A fitted model's guesses for known or invented materials (not simulated directly):

ML-r2SCAN+SOC run on Mg6Ta4Po2Pb3O20 (space group Pbam) finished: spin-splitting parameter α of the conduction band = 0.0000 eV Å